Estimated by a model fitted to DFT

Task: estimate the ML-predicted HSE06 hybrid DFT result for Si(N)-As(N) in aluminum nitride (AlN) (remark: shallow levels aren't counted).
Answer: transition level ε(2+/+) measured from the VBM 1.58 eV

Task: estimate the ML-estimated HSE06 hybrid DFT result for Ta(La)-B(Al) in rhombohedral lanthanum aluminate (R3̄c) (remark: shallow levels aren't counted).
Answer: transition level ε(+/0) measured from the VBM 4.53 eV

Task: estimate the ML-HSE06 hybrid DFT result for Te(O)-As(Si) in low quartz (silica).
Answer: binding energy of the complex for As(Si)[+] + Te(O)[0] → (As(Si)–Te(O))[+] (positive means attraction) 1.39 eV

Q: What does ML-predicted HSE06 hybrid DFT give for Te on O's site next to a vacancy of Ga in β-Ga2O3 (C2/m)?
A: The binding energy of the complex for Te(O)[0] + V(Ga)[3−] → (Te(O)–V(Ga))[3−] (positive means attraction) is 1.42 eV.

Task: estimate the ML-HSE06 hybrid DFT result for Ba(Hf)-Al(Hf) in HZO (HfZrO₄) (Pc) (chemically ordered alloy).
Answer: binding energy of the complex for neutral pair from neutral constituents (positive means attraction) 1.56 eV

Task: estimate the ML-predicted HSE06 hybrid DFT result for V(Si)-P(N) in β-silicon nitride (P6₃/m).
Answer: binding energy of the complex for P(N)[0] + V(Si)[4−] → (P(N)–V(Si))[4−] (positive means attraction) 1.62 eV

Q: What does estimated HSE06 hybrid DFT give for N(O)-Fe(Hf) in m-hafnium oxide?
A: The binding energy of the complex for Fe(Hf)[−] + N(O)[−] → (Fe(Hf)–N(O))[2−] (positive means attraction) is -0.2 eV.

Task: estimate the estimated r2SCAN meta-GGA result for Mo migration by the interstitial mechanism in SnO (P4/nmm) (tetragonal, charge +4).
Answer: migration barrier 1.23 eV

Task: estimate the ML-r2SCAN meta-GGA result for Mo migration by the interstitial mechanism in Sc2O3 (Ia-3) (bixbyite, charge +1).
Answer: migration barrier 2 eV

Task: estimate the surrogate HSE06 hybrid DFT result for a silicon self-interstitial next to substitutional vanadium in silicon (Si) (remark: shallow levels aren't counted).
Answer: transition level ε(2+/+) measured from the VBM 0.09 eV

Task: estimate the ML-HSE06 hybrid DFT result for Ga(As)-C(As) in gallium arsenide (GaAs) (remark: shallow levels aren't counted).
Answer: transition level ε(−/2−) measured from the VBM 0.78 eV

Q: What does surrogate HSE06 hybrid DFT give for S(P)-Na(In) in indium phosphide (InP)?
A: The binding energy of the complex for Na(In)[2−] + S(P)[+] → (Na(In)–S(P))[−] (positive means attraction) is 1.1 eV.

Q: What does ML-estimated r2SCAN meta-GGA give for migration of the K(Y)–V(Y) pair in bixbyite yttrium oxide (Ia3̄) (-5 charge state)?
A: The migration barrier is 2.5 eV.

Q: What does ML-estimated HSE06 hybrid DFT give for V(O)-C(Hf) in hafnium silicate (HfSiO₄) (I4₁/amd)?
A: The binding energy of the complex for C(Hf)[4−] + V(O)[0] → (C(Hf)–V(O))[4−] (positive means attraction) is 1.73 eV.

Task: estimate the ML-predicted HSE06 hybrid DFT result for Niᵢ-Li(La) in A-lanthanum oxide (remark: shallow levels aren't counted).
Answer: transition level ε(0/−) measured from the VBM 2.64 eV

Q: What does ML-predicted HSE06 hybrid DFT give for F(O)-As(Al) in alpha-alumina?
A: The binding energy of the complex for Fermi level at the conduction band minimum (positive means attraction) is 2.64 eV.

Q: What does estimated HSE06 hybrid DFT give for N migration by the interstitial mechanism in AlAs (F-43m) (zinc-blende, charge -2)?
A: The migration barrier is 1.39 eV.

Task: estimate the ML-predicted r2SCAN meta-GGA result for Coᵢ diffusion in 4H-silicon carbide (P6₃mc) (+1 charge state).
Answer: migration barrier 2.22 eV

Task: estimate the ML-estimated HSE06 hybrid DFT result for Br(O)-Ag(Ge) in α-quartz germanium dioxide.
Answer: binding energy of the complex for neutral pair from neutral constituents (positive means attraction) 5.63 eV

Task: estimate the ML-estimated HSE06 hybrid DFT result for Hfᵢ diffusion in rutile tin dioxide (P4₂/mnm) (+3 charge state).
Answer: migration barrier 1.48 eV

Q: What does ML-HSE06 hybrid DFT give for V(O)-As(Si) in sinoite (disilicon dinitride oxide) (remark: shallow levels aren't counted)?
A: The transition level ε(−/2−) measured from the VBM is 5.71 eV.

Task: estimate the ML-r2SCAN meta-GGA result for Taᵢ diffusion in wurtzite beryllium oxide (P6₃mc) (+5 charge state).
Answer: migration barrier 3.35 eV

Task: estimate the ML-predicted r2SCAN meta-GGA result for migration of the Ni(N)–V(N) pair in titanium nitride (TiN).
Answer: migration barrier 3.51 eV

Task: estimate the surrogate HSE06 hybrid DFT result for Y(Ti)-As(O) in anatase titanium dioxide (I4₁/amd).
Answer: binding energy of the complex for As(O)[3+] + Y(Ti)[−] → (As(O)–Y(Ti))[2+] (positive means attraction) 0.47 eV